Learned estimates of DFT results for known or invented materials

formula, space group, system, method, remark, result
CaMoO4(112) (scheelite structure) with a Na(110) overlayer, -, -, ML-r²SCAN+rVV10, this method failed a lab check, W_sep 0.75 J/m²
TaIrTe4(001) on AlGaAs2(112) [zincblende (110)], -, -, ML-r²SCAN+rVV10, this method failed a lab check, W_sep 0.26 J/m²
Ga0.5In0.5P/AlP0.6875As0.3125 heterostructure grown on GaAs(001), -, -, ML-HSE06 with spin–orbit coupling, this method failed a lab check, valence band offset ΔEv (positive if lower in AlAs0.3125P0.6875) 0.30 eV
amorphous Si0.89Mg0.11OxNy (N/(N+O) = 0.29), -, -, an ML model of a learned potential, -, mass density ρm 2.56 g/cm³
DySbO3(012) surface, Pnma, -, ML-r2SCAN, -, surface formation energy 0.55 J/m²
amorphous Sb62Sr26Ta12 oxide, -, -, an ML model of a learned potential, -, mass density ρm 4.91 g/cm³
Pnnm PtGe2(010) on P63mc CdSe(10-10), -, -, ML-r²SCAN+rVV10 with HSE06 band edges, this method failed a lab check, electron Schottky barrier 0.16 eV
SrCo2Ge2, C2/m, "point defect V_Co[0], Co-rich", ML-r2SCAN, -, formation enthalpy 0.50 eV
Sc5Si4, P41212, -, ML-r2SCAN, -, formation enthalpy -0.84 eV per atom
MgTiPt2, Fm-3m, -, ML-r²SCAN+rVV10, -, formation enthalpy -0.91 eV per atom
amorphous Ta0.7P0.3O2.5/MoTe2 monolayer interface, -, -, ML-r²SCAN with hybrid band edges, a learned potential made the glass; this method failed a lab check, electron injection barrier 0.33 eV
fcc copper, -, dilute In solute, ML-r2SCAN, -, dissolution energy from the elemental solute 0.38 eV
Al3BO6, Pnma, interstitial H, "an ML model of the study of a defect (r²SCAN, against HSE06's band edges)", further charges may be stable, E_f(defect) at EF = (EV + EC)/2 for the most favorable chemical potentials 2.15 eV
SnGe(201) surface, C2/m, -, ML-r2SCAN, -, surface formation energy 0.82 J/m²
Ge(110) on BaSnS3(110) (P4mm), -, -, ML-r²SCAN+rVV10, this method failed a lab check, W_sep 1.24 J/m²
Bi2Sb3As5Se15, Pbca, -, ML-r²SCAN+rVV10, -, formation enthalpy -0.21 eV per atom